Properties predicted by machine learning for materials that may not exist (not simulated directly)

Ni4B3 on CdZnTe2(001) by ML-r²SCAN → interfacial energy σ 1.34 J m-2